A fitted model's guesses for materials that may not exist

Q: What does ML-r²SCAN give for a neutral N vacancy in Sr3Al3N5 in P-1 (N-rich)?
A: The ΔE$_f$ is 4.32 eV.

Q: What does ML-r2SCAN+rVV10, quasi-harmonic to first order give for MgSeO$_3$·3H$_2$O in P2$_1$3?
A: The average linear CTE at room temperature (r2SCAN) is 18.1 ppm/K.